1. monoclinic yttrium magnesium tin oxide (Y2MgSnO6) (space group P2_1/c), evaluated at temperature T = 300 K: ML-r²SCAN coherence contribution to lattice thermal conductivity in percent 11.0
2. orthorhombic Cd2Ti3MgCs6S12 (space group Fddd), evaluated at temperature T = 300 K: ML-r2SCAN+rVV10 coherence contribution to lattice thermal conductivity in percent 32.2
3. tetragonal Ga2CdSiN4 (space group I-42m), evaluated at temperature T = 300 K: ML-r²SCAN coherence contribution to lattice thermal conductivity in percent 0.3
4. orthorhombic C2H6N4O4INa (space group Fdd2), evaluated at temperature T = 300 K: ML-r2SCAN+rVV10 coherence contribution to lattice thermal conductivity in percent 36.0
5. orthorhombic CdGeAsP (space group I2_12_12_1), evaluated at temperature T = 300 K: ML-r²SCAN coherence contribution to lattice thermal conductivity in percent 0.9
6. rhombohedral nickel manganese indium oxide (NiMnIn2O6) (space group R3), evaluated at temperature T = 300 K: ML-r2SCAN+U coherence contribution to lattice thermal conductivity in percent 2.7
7. Ca2HfSnO6 (space group P21/c), at 300 K: ML-r²SCAN coherence contribution to lattice thermal conductivity in percent 8.8
8. GaVO4 (space group Pnc2), at 300 K: ML-r²SCAN coherence contribution to lattice thermal conductivity in percent 12.2
9. tetragonal Fr8TiSb7Pt4 (space group I-4), evaluated at temperature T = 300 K: ML-r²SCAN coherence contribution to lattice thermal conductivity in percent 23.2
10. cubic scandium vanadium oxide (ScVO3) (space group Pa-3), evaluated at temperature T = 300 K: ML-r²SCAN coherence contribution to lattice thermal conductivity in percent 6.3
11. LuZnPO (space group R-3m), at 300 K: ML-r²SCAN coherence contribution to lattice thermal conductivity in percent 2.7
12. monoclinic iron thorium selenide (FeTh2Se5) (space group C2/c), evaluated at temperature T = 300 K: ML-r²SCAN coherence contribution to lattice thermal conductivity in percent 16.9
13. tetragonal sodium ytterbium gallium oxide (Na2YbGaO4) (space group I-42m), evaluated at temperature T = 300 K: ML-r2SCAN+rVV10 coherence contribution to lattice thermal conductivity in percent 3.9
14. orthorhombic barium aluminum phosphide (Ba3Al2P4) (space group Pnnm), evaluated at temperature T = 300 K: ML-r2SCAN+rVV10 coherence contribution to lattice thermal conductivity in percent 5.8
15. Ag2YGaTe4 (space group I-4), at 300 K: ML-r2SCAN+rVV10 coherence contribution to lattice thermal conductivity in percent 23.7
16. monoclinic PaMnO4F (space group C2/m), evaluated at temperature T = 300 K: ML-r²SCAN coherence contribution to lattice thermal conductivity in percent 5.7